formula	symmetry	functional	density of states effective mass for electrons [m0]
InTlF₄	I4₁/a	ML-DFT (r2SCAN)	1.1
RbK₂InTa₂O₈	P-3m1	ML-DFT (r2SCAN)	0.5
CdTcF6	R-3	ML-DFT (r2SCAN)	7
As₆P₉H₁₀O₄	P-1	ML-r²SCAN+rVV10	3
Bi₂VO₄	Imma	ML-r²SCAN+U	0.8
Rb₂TiIBr₅	I4mm	ML-r²SCAN+rVV10	4
Rh₃CrO₆	R3	ML-r²SCAN+U	5
FrFePO₄·6H₂O	Imm2	ML-r²SCAN+U	0.4